H6C7N2O2F (Cc) by ML-r²SCAN+rVV10 -> predicted band gap 2.70 eV
Th₂Ge₂S (P3̄, No. 147) by ML-r2SCAN meta-GGA -> shear modulus 44.8 GPa
CuV₂O₆ (P1̄, No. 2) by ML-HSE06 hybrid DFT -> electronic permittivity 4.36
Cs₃CuSi₄Pd₆ (P6̄m2, No. 187), (0001) facet by ML-RPBE -> work function 1.49 eV